# Values estimated by a neural network for real and hypothetical materials

ML-r2SCAN run on Be₄Na₁₀Si₄O₁₇ (P4̄3m), (331) surface plane finished: specific surface energy = 0.96 J/m2
ML-r2SCAN run on CsCa3SiAs (P-421m) (remark: without LO-TO splitting) finished: ω_max(Γ) = 262 cm⁻¹
ML-r2SCAN run on Cu2MnGa (P4/mmm) finished: free-carrier plasma frequency = 5.77 eV
ML-r2SCAN run on amorphous SiO2/HfO2 with an oxide layer of 75% Bi and 25% Ce (remark: a learned potential made the glass; this method failed a lab check; the HfO2 is largely crystalline) finished: shift in threshold voltage = -0.640 V
ML-r2SCAN run on Y₅AsTe₅ (C2/m) finished: shear modulus of elasticity = 34.9 GPa
ML-r2SCAN run on InLi₂ (P6/mmm) finished: E_f = -0.33 eV/atom
ML-r2SCAN+rVV10 with HSE06 band edges run on cubic CsCl(110) deposited on rhombohedral B₆As(101̄1), fit 3 finished: hole barrier from CsCl into B₆As = -0.88 eV
ML-r2SCAN+rVV10 run on amorphous Si77Al14B9 oxynitride with 33% N (remark: a learned potential made the glass) finished: elastic modulus = 121 GPa
ML-HSE06 + SOC run on Si/Si₀.₉₆₈₇₅Ge₀.₀₃₁₂₅ heterostructure, strained to Si₀.₅Ge₀.₅ (001) (remark: this method failed a lab check) finished: electron barrier from Si into Si₀.₉₆₈₇₅Ge₀.₀₃₁₂₅ = 0.02 eV
ML-HSE06 run on HgGa4Sb4Te (R3m), C on Sb's site (remark: further charges may be stable) finished: E(0/-1) - E_VBM = 0.02 eV
ML-r2SCAN run on Cu2MnAsSe4 (I-42m) finished: free-carrier plasma frequency = 2.22 eV
ML-r2SCAN run on PtO₂ (Fd3̄m) finished: εs = 8.6
ML-r2SCAN run on amorphous SiO₂–HfO₂ dielectric stack incorporating a layer of Ge–Pm–O with cation fractions of 50% Ge and 50% Pm (remark: a learned potential made the glass; this method failed a lab check; the HfO2 is largely crystalline) finished: shift in threshold voltage = -0.292 V
ML-r2SCAN+rVV10 run on PbSeCl₄ (Pbcn) finished: E_f = -0.92 eV/atom
ML-r2SCAN run on Rh(Ba) alloy at 800 K finished: Gibbs energy of GB segregation = -2.14 eV
ML-r2SCAN+rVV10 run on cubic La(100)/tetragonal TaNi₂(001) interface (remark: this method failed a lab check) finished: ideal work of separation (W_sep) = 3.29 J/m2
ML-r2SCAN+rVV10 with HSE06 band edges run on monolayer Bi2Se3 on Ag(110) (remark: this method failed a lab check) finished: n-type SBH = -0.89 eV
ML-r2SCAN+rVV10 run on Cu₃Au(111) in contact with V-terminated V₃Si(111) (remark: this method failed a lab check) finished: separation work = 3.35 J/m2
ML-r2SCAN+rVV10 run on a-Si-B-O (cation ratio Si:B = 97:3) (remark: a learned potential made the glass) finished: elastic modulus = 65 GPa
ML-r2SCAN+rVV10 with HSE06 band edges run on Os(0001) on Al-ended LiAlO2(101) (γ-LiAlO2 structure) finished: n-type SBH = 3.43 eV
ML-r2SCAN run on BiNiMg (F4̄3m), Bi/Mg site exchange, charge: 0 finished: total energy change on exchanging the positions of two nearby atoms = 1.96 eV
ML-r2SCAN+rVV10 run on F-43m GaAs(111)B on Fm-3m Al(111) (remark: this method failed a lab check) finished: ideal work of separation (W_sep) = 1.41 J/m2
ML-r2SCAN+rVV10 with HSE06 band edges run on MgGeAs₂ (I4̄2d), Mo_As center (remark: further charges may be stable) finished: E(+1/0) - E_VBM = 0.32 eV
ML-HSE06 + SOC run on In₀.₉₃₇₅Al₀.₀₆₂₅As/In₀.₄₃₇₅Al₀.₁₂₅Ga₀.₄₃₇₅As heterostructure, strained to InP (001) (remark: this method failed a lab check) finished: electron barrier from In₀.₉₃₇₅Al₀.₀₆₂₅As into In₀.₄₃₇₅Al₀.₁₂₅Ga₀.₄₃₇₅As = 0.24 eV